A neutral vacant oxygen site in LiSr3CeO6 (space group No. 15) (O-rich conditions) was studied in ML-DFT-r2SCAN, where its E_f (unrelaxed) equals 4.09 eV.
A neutral vacant calcium site in Ca3YbY4 (space group No. 31) (Ca-rich conditions) was studied in ML-DFT-r2SCAN, where its E_f (unrelaxed) equals 1.62 eV.
A neutral vacant tin site in Li6SnWTe8 (space group No. 216) (Sn-rich conditions) was studied in ML-DFT-r2SCAN, where its E_f (unrelaxed) equals 4.00 eV.
A neutral Y vacancy in YB12 (space group Fm-3m) (Y-rich) was studied in ML-DFT-r2SCAN, where its E_f (unrelaxed) equals 6.4 eV.
A neutral vacant niobium site in SiNb3S6 (space group No. 193) (Nb-rich conditions) was studied in ML-DFT-r2SCAN, where its E_f (unrelaxed) equals 5.3 eV.
Within ML-DFT-r2SCAN, a neutral vacant germanium site in MnBaGe (space group No. 189) (Ge-rich conditions) is found to have an E_f (unrelaxed) of 2.66 eV.
Within ML-DFT-r2SCAN, a neutral Mo vacancy in Mo3NiSi8 (space group Pm-3m) (Mo-rich) is found to have an E_f (unrelaxed) of 3.22 eV.
A neutral vacant gallium site in Sr6GaN5 (space group No. 193) (Ga-rich conditions) was studied in ML-DFT-r2SCAN, where its E_f (unrelaxed) equals 5.9 eV.
A neutral Ca vacancy in CaS (space group Ima2) (Ca-rich) was studied in ML-DFT-r2SCAN, where its E_f (unrelaxed) equals 7.6 eV.
A neutral Ti vacancy in TiNI (space group P4/nmm) (Ti-rich) was studied in ML-DFT-r2SCAN, where its E_f (unrelaxed) equals 10.7 eV.
A neutral vacant tin site in Y4Al3Sn (space group No. 25) (Sn-rich conditions) was studied in ML-DFT-r2SCAN, where its E_f (unrelaxed) equals 3.25 eV.
Within ML-DFT-r2SCAN, a neutral Cr vacancy in Cr3Ni (space group Pm-3n) (Cr-rich) is found to have an E_f (unrelaxed) of 1.95 eV.